This document contains no calculations or measurements, only machine-learned estimates of what each named method would give. Some random noise has been added.

Applied to the complex formed by a W-on-Cu substitution and an interstitial S atom (W_Cu–S_i) in cuprite cuprous oxide, ML-predicted HSE06 hybrid DFT gives the pair binding energy for neutral defects (positive if bound) as 3.0 eV.
What does ML-predicted HSE06 hybrid DFT give for the association energy (energy cost of separating the pair) for neutral defects of Nb on Si's site next to interstitial Al in HfSiO4 (I41/amd)? 0.1 eV.
The table lists the ML-predicted HSE06 hybrid DFT association energy (neutral defects, positive if bound) for interstitial Co next to interstitial Ni in rhombohedral LaAlO3 (R-3c) as 0.7 eV.
For reference, the ML-predicted HSE06 hybrid DFT defect-pair binding energy for an added Zr atom on top of the layer in the first coordination shell of a single N adatom in single-layer MoSe₂ (remark: all defects neutral) is 2.34 eV.
Property: association energy for neutral pair from neutral constituents (positive means attraction); system: Zr on Ti's site next to interstitial Cr in anatase TiO2 (I41/amd); ML-predicted HSE06 hybrid DFT value: 0.5 eV.
If you need the E_bind (neutral pair from neutral constituents, positive means attraction) for a defect pair of a P atom occupying an O lattice site and a Se atom occupying an O lattice site in alpha-quartz SiO₂, ML-predicted HSE06 hybrid DFT gives 0.39 eV.
Density functional theory with ML-predicted HSE06 hybrid DFT puts the pair binding energy for neutral defects (positive if bound) for Cu on Ti's site next to Si on O's site in rutile TiO2 (P42/mnm) at about 3.4 eV.
For the association energy (energy cost of separating the pair) for neutral pair from neutral constituents for Fe on Al's site next to interstitial Al in theta-Al2O3 (C2/m), the ML-predicted HSE06 hybrid DFT value is about 3.3 eV.
If you need the binding energy (positive if they attract) (between neutral defects) for the Re_Zn–Hf_Zn pair in zincblende zinc monosulfide (F-43m, No. 216), ML-predicted HSE06 hybrid DFT gives 2.3 eV.
Note that the ML-predicted HSE06 hybrid DFT pairing energy for neutral defects (energy cost of separating the pair) for Hf on Mg's site next to interstitial B in MgO (Fm-3m) is about 2.79 eV.
